AgNbO3/Ba0.5Pb0.5HfO3 heterostructure, coherently strained to (001)-oriented PbSn0.5Ti0.5O3 by an ML model of a dielectric-dependent hybrid with spin–orbit coupling (remark: this method failed a lab check) => conduction band offset of Ba0.5Pb0.5HfO3 with respect to AgNbO3 1.68 eV
Nb2Hf2LaSrBa2O12 in P4_2/nnm, neutral vacancy on the O sublattice (V_O), O-rich limit by ML-r²SCAN => formation enthalpy 6.71 eV
GaAgSeS in Cc by ML-r²SCAN => electron effective mass m* 0.147 m_0
HfCo on diamond(001) by ML-r2SCAN with HSE06 band edges (remark: this method failed a lab check) => Φ_Bn 4.21 eV
Mo3Ba4Se7 in Fm-3m by ML-HSE06 => predicted bandgap 1.61 eV
NbGaCu2O6(100) in P2_1/c by ML-r²SCAN => γ_surf 1.11 J m-2
KTa0.25Nb0.75O3/CaHfO3 on Sr0.5Pb0.5TiO3(001) by an ML model of a dielectric-dependent hybrid with spin–orbit coupling (remark: this method failed a lab check) => valence band offset of KTa0.25Nb0.75O3 with respect to CaHfO3 0.24 eV
La3Ta2Ir3Ru2Rh2 in Pmmm by ML-r²SCAN => plasma energy 3.73 eV